Approximate values from a learned model for known or invented materials.

| formula | space group | system | theory | remark | result |
|---|---|---|---|---|---|
| Ta2EuO6 | Fm-3m, No. 225 | - | ML-r2SCAN | - | predicted band gap 0.0 eV |
| Nb4BeMg2C2O17 | P-1, No. 2 | - | ML-r2SCAN | - | bulk modulus 131 GPa |
| Y2S6O21 | P-1, No. 2 | - | ML-GW (G₀W₀@r²SCAN) | - | predicted band gap 9.4 eV |
| Pb2Mo2Pa5NaO19 | C2/m, No. 12 | molybdenum-on-lead antisite defect (Mo_{Pb}), at the chemical potential limit most favorable to the defect | ML-r²SCAN with HSE06 band edges | further charges may be stable | formation energy with Fermi level in mid gap 1.3 eV |
| melt-quenched amorphous Ti0.69Zr0.31O2 | - | - | ML-r2SCAN | a learned potential made the glass | static dielectric constant 29 |
| SbMgCoO5 | P21/c, No. 14 | - | ML-r²SCAN+U | - | hole mass 6 m_e |
| BeSnAs2 | I-42d | - | ML-HSE06 with spin-orbit coupling where it matters, averaged at 300 K, over all directions | - | mean hole mass in HSE06 0.32 mₑ |
| melt-quenched amorphous silicon strontium boron magnesium oxynitride (Sr/(Si+Sr+B+Mg) = 0.23, B/(Si+Sr+B+Mg) = 0.17, Mg/(Si+Sr+B+Mg) = 0.05, N/(N+O) = 0.42) | - | - | ML-r²SCAN+rVV10 | a learned potential made the glass | formation energy -2.2 eV/atom |